Estimates, from a fitted model

Columns: ML-estimated volume modulus [GPa]; ML-estimated Knoop hardness [GPa]; ML-estimated enthalpy of formation [eV/at.]
Co₂TeO₆, 190, 12.0, -1.22
Cs₄Fe₂S₅, 20, 1.19, -1.16
Ga₂Ag₃Bi₃Te₉, 36, 0.98, -0.25
PdBeF₆, 28, 4.36, -2.17
PtH, 210, 3.71, 0.09
LuGdO3, 150, 7.8, -3.84
Zn₀.₉Fe₀.₁Se, 62, 1.78, -0.80
BeAl2H8, 14, 2.97, -0.03